The following values are all machine-learning estimates of the named functional's results, rather than calculations or measurements. Some random noise has been added.

Here the interfacial segregation energy (energy at the preferred interface site, taking the semiconductor interior as zero) for S at a site normally held by Ge at the V3Ge/Ge(110) interface (remark: an idealized interface) is given by surrogate r2SCAN as -2.9 eV.
[surrogate HSE06] The defect binding energy (pair and separate parts all uncharged, positive means bound) for interstitial W adjacent to a single Sr atom replacing Ge in Ge (Fd-3m) is 2.1 eV.
Q: What is the surrogate r2SCAN segregation energy (dopant energy at the best interface site minus that inside the semiconductor) for P substituting for Ge at the interface of Ge(001) with an overlayer of TaC (rock salt) (remark: an idealized interface)? A: about -1.39 eV.
The table lists the surrogate r2SCAN work of separation after relaxation for the K(110)/B-ended Ta2B(001) (CuAl2 structure) boundary decorated with Cl at a dose of 8.2e14 cm^-2 (remark: not checked against measurements) as 0.6 J/m2.
Turning to SnO2 containing Cd substituting for Sn and Sb at a site normally held by O as nearest neighbours, the surrogate HSE06 neutral-pair binding energy amounts to 3.9 eV.
For C at an interstitial site as a nearest neighbour of Y on the Ge sublattice in germanium, surrogate HSE06 gives the association energy (energy released on pairing, with all species neutral) as about 2.22 eV.
Question: For interstitial Mn trapped by the vacancy-dopant cluster AlV in Si (remark: all defects neutral), what is the stepwise interstitial binding energy in surrogate HSE06? Answer: 2.88 eV.
